Calculated results with some random noise added

approximate HSE06 gives Sn substituting for Ga in the first coordination shell of the V_In defect in InGaZnO4 (P2/m) (an ordered alloy) (remark: Sn_Ga–v_In(-2) can rearrange into a lower defect; Sn_Ga–v_In can rearrange into a lower defect) a binding energy (positive if they attract) (Sn_Ga(+1) + v_In(-3) → Sn_Ga–v_In(-2)) of 0.42 eV. approximate HSE06 predicts that La in place of one Hf atom next to substitutional Sr on the Hf sublattice in m-HfO2 (remark: the host may rearrange around La_Hf–Sr_Hf(0); the host may rearrange around La_Hf(+2); the host may rearrange around Sr_Hf(+2)) has a binding energy (positive if they attract) (Fermi level at the host's own trapped hole's level) of -0.55 eV. approximate HSE06 predicts that Si on La's site next to Zr on La's site in hexagonal La2O3 (remark: the host may rearrange around Si_La–Zr_La(-2)) has an energy gain upon Si_La(-1) + Zr_La(-1) → Si_La–Zr_La(-2) of 0.69 eV. approximate HSE06 gives Be substituting for Ga next to a Ga vacancy in β-Ga2O3 (C2/m) (remark: Be_Ga–v_Ga(0) can rearrange into a lower defect; Be_Ga–v_Ga can rearrange into a lower defect) a position of the 0/-2 level above the VBM of 1.59 eV. approximate HSE06 predicts that a N_i interstitial beside Zr replacing an Al atom in wurtzite AlN (P63mc) has a neutral binding energy of 3.54 eV. approximate HSE06 gives a complex of a single Si vacancy and the N-on-C substitution at nearest-neighbour separation in 3C-SiC (F-43m) a +1/0 level, VBM-referenced of -0.81 eV. approximate HSE06 predicts that C on the N sublattice and one C atom in place of a host N atom side by side in h-BN (P63/mmc) has a complex binding energy for total charge -2 of -1.05 eV. approximate r2SCAN predicts that migration of interstitial Zr in Al2O3 (C2/m) (θ-phase, charge +2) has a kinetic barrier to long-range diffusion (along [0 0 1]) of 1.51 eV.